Read every value below as a machine-learned estimate of what the stated method would give, not as a calculation or measurement. Some random noise has been added.

Within the surrogate DFT-HSE06 approximation, the incremental interstitial binding energy for the Be2V complex in diamond cubic Si (Fd-3m) with the Cl interstitial attached (remark: all defects neutral) takes the value 5.12 eV.
Entry for the N–C complex (N_Ge–C_Ge) in Ge: surrogate DFT-HSE06 binding energy (positive if they attract) (between neutral defects) = 0.5 eV.
The entry for the As3ZnV complex in germanium (remark: all defects neutral) records the surrogate DFT-HSE06 total cluster binding energy as 5.8 eV.
This section concerns Zr at an interstitial site bound to the dopant-decorated vacancy Sn2V in α-Ge, whose trap binding energy (last interstitial only, all species neutral, positive if trapped) in surrogate DFT-HSE06 is 2.26 eV.
In the surrogate DFT-HSE06 description of the vacancy-dopant cluster SeN2V in diamond cubic elemental silicon (#227), the full dissociation energy (cost of separating the cluster into a vacancy and individual dopants, all neutral) is 7.2 eV.
The entry for the dopant-decorated vacancy S3V in germanium with interstitial Cr attached (remark: all defects neutral) records the surrogate DFT-HSE06 incremental interstitial binding energy as 2.2 eV.
For the vacancy-dopant cluster Sb2V in α-Ge with an interstitial Ni atom attached, surrogate DFT-HSE06 gives the attachment energy (one extra neutral interstitial joining a neutral cluster, positive if bound) as 2.30 eV.
Surrogate DFT-HSE06 predicts the interstitial trapping energy (energy before capture minus energy after, neutral charge states throughout) for a vacancy decorated with four Mg on adjacent substitutional sites in diamond cubic elemental silicon (Fd-3m) with Mo at an interstitial site attached to be 2.66 eV.
For reference, the surrogate DFT-HSE06 complex binding energy (neutral defects, positive means attraction) for the Te_Si-Hfᵢ complex in diamond cubic Si (#227) is 0.64 eV.
With the surrogate DFT-HSE06 functional, the attachment energy (one extra neutral interstitial joining a neutral cluster, positive if bound) for Zn at an interstitial site added to a vacancy whose nearest neighbours include three Bi in diamond-cubic Ge (Fd-3m) works out to 2.4 eV.
For Si-site Ga paired with a Pt interstitial in zinc-blende SiGe (compositionally ordered alloy), the surrogate DFT-HSE06 binding energy (energy cost of separating the pair) for neutral pair from neutral constituents is 1.3 eV.
Evaluating the binding energy (positive if they attract) (between neutral defects) for substitutional Br complexed with the Ag interstitial (Br_Ge–Agᵢ) in diamond-cubic germanium with surrogate DFT-HSE06 gives about 2.1 eV.
Note that the surrogate DFT-HSE06 complex binding energy for neutral defects (isolated defects minus complex) for Au on a lattice site complexed with a Fe interstitial defect (Au_{Ge}–Fe_{i}) in diamond-cubic germanium (Fd-3m) is 0.96 eV.
The surrogate DFT-HSE06 value of the E_bind (positive means attraction) for neutral pair from neutral constituents for La on Si's site next to interstitial Co in diamond cubic Si (Fd-3m) is 2.04 eV.
For a Fe–Ti defect pair (Fe$_{\mathrm{Si}}$–Ti$_{\mathrm{Si}}$) in diamond cubic elemental silicon, we find the surrogate DFT-HSE06 pairing energy for neutral defects (positive if bound) to be 1.3 eV.
System: a Ba-on-Si substitution neighboring a La-on-Ge substitution in zinc-blende Si0.5Ge0.5 (long-range-ordered alloy); functional: surrogate DFT-HSE06; pair binding energy for neutral defects (positive = bound): about 2.1 eV.
Our surrogate DFT-HSE06 estimate of the sequential binding energy (energy with which the preformed neutral cluster holds one further neutral interstitial) for a single W interstitial trapped by the P4V complex in silicon is about 1.9 eV.
